{"formula": "wurtz-kesterite SnCdAg2S4", "case": "Fe_Sn", "xc": "ML-r²SCAN+rVV10 with HSE06 band edges", "remark": "further charges may be stable", "(1-/0) acceptor level above the valence band [eV]": 0.7}
{"formula": "YSi3 gate on a-HfO2", "xc": "ML-DFT (r2SCAN)", "remark": "a learned potential made the glass", "unrelaxed W_sep [J m-2]": 2.0}
{"formula": "HfCaNa2H8", "sg": "I-4", "xc": "ML-DFT (r2SCAN)", "effective mass of holes [m_0]": 2.8}
{"formula": "face-centered cubic palladium", "case": "P at infinite dilution", "xc": "ML-DFT (r2SCAN)", "ΔH_sol (elemental solute reference) [eV]": -0.9}
{"formula": "β-Al1.5In0.25Ga0.25O3/β-Al1.25Ga0.75O3 heterostructure (substrate: β-Al0.5Ga1.5O3(010))", "xc": "an ML model of a dielectric-dependent hybrid + SOC", "remark": "this method failed a lab check", "hole barrier from β-Al1.5In0.25Ga0.25O3 into β-Al1.25Ga0.75O3 [eV]": -0.1}
{"formula": "La2Ag3PPtO9(100) slab", "sg": "Cm", "xc": "ML-r²SCAN+rVV10", "ionisation energy [eV]": 5.2}
{"formula": "AlSb7Te8S4", "sg": "C2/m", "xc": "ML-DD-r²SCANH with spin-orbit coupling", "predicted band gap Eg [eV]": 0.5}
{"formula": "Ag6SrO4", "sg": "Pnna", "xc": "ML-DFT (r2SCAN)", "formation enthalpy [eV per atom]": -0.7}
{"formula": "ZnAg2SiTe2Se2", "sg": "C2", "case": "V_Ag", "xc": "ML-hybrid DFT (HSE06)", "remark": "further charges may be stable", "(1-/0) acceptor level above the valence band [eV]": 0.1}
{"formula": "Fe4AgF14", "sg": "C2/c", "xc": "ML-hybrid DFT (HSE06)", "predicted band gap Eg [eV]": 2.7}
{"formula": "Ag2Mg2Mo3O12", "sg": "P212121", "xc": "ML-r²SCAN+U", "predicted band gap Eg [eV]": 3.0}
{"formula": "CaTe3O7", "sg": "P21/c", "xc": "ML-DFT (r2SCAN)", "effective mass of holes [m_0]": 4}